Machine-learning estimates, not calculations

## polar orthorhombic HfO2, Ta on Hf's site next to Ti on Hf's site
ML-HSE06 results
binding energy with the Fermi level at the host's own trapped hole's level: -0.09 eV

## hexagonal GaN, arsenic replacing a nitrogen atom paired with a Te_N substitution
ML-predicted HSE06 results
binding energy, neutral complex from neutral partners: 0.07 eV

## silicon, nearest-neighbor pair of P in place of one Si atom and a Be_Si substitution
ML-predicted HSE06 results
binding energy (positive if they attract) (Be_Si(-2) + P_Si(+1) → Be_Si–P_Si(-1)): 1.13 eV

## 4H-SiC, complex of one Be atom in an interstitial position and the O interstitial at nearest-neighbour separation
ML-predicted HSE06 results
binding energy of the complex formed via Be_i(0) + O_i(0) → Be_i–O_i(0): 2.09 eV